Approximate values from a learned model (not simulated directly)

| compound | symmetry | system | theory | result |
|---|---|---|---|---|
| LaAg(SO4)2 | Pmmn | - | ML-r²SCAN | Fröhlich coupling constant α for holes 13.7 |
| Ba₂TiO₄ (barium orthotitanate) | I4/mmm | point defect Vac_O⁰ | ML-r²SCAN | change in total cell magnetization due to one vacancy 0.012 μB |
| La₁₀In₁₀IrPt₄ intermetallic | P6̄m2 | - | ML-r²SCAN | dielectric loss factor ε″ at 633 nm wavelength 19.5 |
| Sb2SeO2 | C2/m | (20-1) surface | ML-r2SCAN+rVV10 | predicted E_g(surface) 1.50 eV |